| Compound | Space group | Functional | Magnetic moment [μB/atom] |
|---|---|---|---|
| Ca9Y3SiRu3Au6 | Pmc21 | ML-DFT (r2SCAN) | 0.001 |